Estimates, from a fitted model

Columns: ML-estimated static dielectric constant; ML-estimated band gap [eV]; ML-estimated Debye temperature [K]
SrTaO2F, 13.9 1.11 370
SrW0.99Mo0.01O4, 8.9 4.85 310
La2SbS4, 24.0 1.91 260
Ga4ScGd3O12, 17.1 5.23 490
Bi2CsF7, 21.8 4.31 210
Mn4Mo2As2W2O19, 12.6 2.60 330
TbTiNbS6, 35.2 0.73 310
Ba2TmP0.45Nb0.55La0.018O6.04, 24.4 3.82 420
Hg4YB3O10 [Cm], 11.3 3.04 260
W2Mo2Ca5O15, 19.4 1.30 470
Ca0.96Ba0.04Co0.92Al0.16Si1.92O6, 8.4 3.95 600
Al2Br6Li2O22Sr3, 8.2 5.22 330
Sr2EuNbO6, 31.5 3.46 410
ZrYSiPO8, 10.4 6.48 600
NaZn1.12Sn0.88O4, 9.6 3.19 400
KTa0.3Nb0.7O3, 325 3.20 470
HoZrSbO6, 17.8 4.32 490
PbGaRb2O4, 11.3 2.46 240
CsTa0.999Nb0.001O3, 158 3.78 270
PbZr0.06Ti0.94S3, 61 1.05 220
Bi2CoS4, 38.1 0.79 200
Ni2CoTi2O7, 16.0 2.27 550
FeGd2S4, 17.6 1.33 290
Al2FeS4, 10.4 1.93 370